Rough figures, taken from calculations and perturbed at random

Task: estimate the approximate HSE06 result for the nearest-neighbour pair of the As_Si substitutional defect and a single O interstitial in diamond cubic Si (Fd-3m).
Answer: energy gain upon As_Si(+1) + O_i(0) → As_Si–O_i(+1) -0.28 eV

Q: What does approximate HSE06 give for the Al_Hf-H_i pair in monoclinic HfO2 (P21/c)?
A: The neutral complex dissociation energy is 5.43 eV.

Task: estimate the approximate HSE06 result for the Al_Zr-V_O pair in Hf0.5Zr0.5O2 in hafnia's polar orthorhombic form, with Hf and Zr in alternate (001) planes.
Answer: binding energy of the complex formed via Al_Zr(-1) + v_O(+1) → Al_Zr–v_O(0) 0.37 eV

Task: estimate the approximate HSE06 result for substitutional Ca on the Ga site directly beside the In_Ga substitutional defect in hexagonal GaN.
Answer: binding energy evaluated at the valence band's top -0.03 eV

Q: What does approximate HSE06 give for a complex of B substituting for C and the B_C substitutional defect at nearest-neighbour separation in 4H-SiC?
A: The pair binding energy at total charge -2 is -0.31 eV.

Q: What does approximate HSE06 give for a nearest-neighbor pair of a vacant Al site and Ca replacing an Al atom in alpha-Al2O3 (remark: Ca_Al–v_Al(-1) can rearrange into a lower defect; Ca_Al–v_Al can rearrange into a lower defect; v_Al can rearrange into a lower defect)?
A: The binding energy for Ca_Al(-1) + v_Al(0) → Ca_Al–v_Al(-1) is 0.97 eV.

Task: estimate the approximate HSE06 result for F at an O site beside C on the O site in bixbyite In2O3 (Ia-3).
Answer: binding energy with the Fermi level at the conduction band's bottom 0.17 eV

Q: What does approximate HSE06 give for Be on Al's site next to Mg on Al's site in wurtzite AlN?
A: The energy gain upon Be_Al(-1) + Mg_Al(-1) → Be_Al–Mg_Al(-2) is -0.56 eV.

Task: estimate the approximate HSE06 result for In occupying one Cd site in the first coordination shell of a single Te vacancy in zinc-blende CdTe (F-43m).
Answer: binding energy when E_F lies at the valence band's top -1.26 eV

Task: estimate the approximate HSE06 result for the nearest-neighbour pair of Si substituting for Sc and a vacant O site in bixbyite Sc2O3.
Answer: binding energy (positive if they attract) (Si_Sc(+1) + v_O(+1) → Si_Sc–v_O(+2)) 0.59 eV

Task: estimate the approximate HSE06 result for the Ge_C-S_C pair in cubic diamond (C).
Answer: binding energy (positive if they attract) (Ge_C(0) + S_C(+1) → Ge_C–S_C(+1)) -0.22 eV

Task: estimate the approximate HSE06 result for F on O's site next to Ga on Ge's site in rutile GeO2 (P42/mnm).
Answer: binding energy of the neutral pair 4.29 eV

Task: estimate the approximate HSE06 result for Hf on Ga's site next to Zr on Ga's site in β-Ga2O3.
Answer: binding energy, neutral complex from neutral partners 0.25 eV

Task: estimate the approximate HSE06 result for substitutional C on the N site directly beside H at an interstitial site in β-Si3N4.
Answer: binding energy associated with C_N(+1) + H_i(+1) → C_N–H_i(+2) -0.64 eV

Task: estimate the approximate HSE06 result for a nearest-neighbor pair of S on the O site and a F atom occupying an O site in alpha-quartz SiO2 (P3221) (remark: F_O–S_O(+1) has rearranged away from the named sites).
Answer: binding energy of the +1 complex 0.42 eV

Q: What does approximate HSE06 give for the Mg-on-B substitution paired with the C_N substitutional defect at nearest-neighbour distance in BN (F-43m)?
A: The neutral binding energy is 1.43 eV.

Q: What does approximate HSE06 give for an empty Mg lattice site directly beside Sc substituting for Mg in rock-salt MgO?
A: The binding energy associated with Sc_Mg(+1) + v_Mg(+1) → Sc_Mg–v_Mg(+2) is 0.18 eV.

Q: What does approximate HSE06 give for the N-on-O substitution next to a single Na atom replacing Zn in zincite (ZnO) (remark: N_O–Na_Zn(+4) may not be converged; the host may rearrange around N_O(+3); a level of Na_Zn may be missing)?
A: The fixed-charge binding energy for N_O(+3) + Na_Zn(-1) + 2 h⁺ → N_O–Na_Zn(+4) is 2.67 eV.

Q: What does approximate HSE06 give for Si on Sb's site next to Zn on Ga's site in zinc-blende GaSb (F-43m)?
A: The neutral complex dissociation energy is -0.25 eV.

Q: What does approximate HSE06 give for Cl on S's site next to Ta on Mo's site in bulk 2H-MoS2?
A: The equilibrium binding energy at the conduction band's bottom is 0.25 eV.

Task: estimate the approximate HSE06 result for the nearest-neighbour pair of a single Si atom replacing Ge and one Si atom in place of a host Ge atom in diamond-cubic Ge (Fd-3m).
Answer: neutral-state association energy -0.11 eV

Q: What does approximate HSE06 give for the nearest-neighbour pair of Cu at a site normally held by Ga and the Te_As substitutional defect in zinc-blende GaAs (F-43m)?
A: The neutral-state association energy is 2.18 eV.

Task: estimate the approximate HSE06 result for Na in place of one Sr atom beside substitutional Mg on the Ti sublattice in antiferrodistortive SrTiO3 (remark: sensitive to the host's soft mode; the perfect host can distort, which the reference lacks).
Answer: binding energy (positive if they attract) (Fermi level at the conduction band's bottom) -0.45 eV

Task: estimate the approximate HSE06 result for Y in place of one Hf atom beside Si on the Hf site in zircon-type HfSiO4 (remark: the host may rearrange around Si_Hf–Y_Hf(+1); the host may rearrange around Si_Hf(+2)).
Answer: binding energy (positive if they attract) (Si_Hf(+2) + Y_Hf(-1) → Si_Hf–Y_Hf(+1)) 0.76 eV